B<sub>4</sub>GeTa (space group P6/mmm) by ML-DFT (r2SCAN) -> predicted band gap 0.00 eV